Machine-learning estimates, not calculations

Within ML-predicted r²SCAN+rVV10, tetragonal Pd<sub>4</sub>S(001) covered by trigonal Ta<sub>2</sub>C(0001) is found to have a work of separation of 5.27 J/m².
trigonal PtSe<sub>2</sub>(0001) covered by hexagonal C(0001) was studied in ML-predicted r²SCAN+rVV10, where its work of separation equals 0.34 J/m².
Fm-3m Ag(111) on Cmcm CaPtO3(110) was studied in ML-predicted r²SCAN+rVV10 (remark: this method failed a lab check: work of separation), where its work of separation equals 1.91 J/m².
pyrite-type PdAs<sub>2</sub>(110) covered by cubic CoGa(110) was studied in ML-predicted r²SCAN+rVV10, where its work of separation equals 1.97 J/m².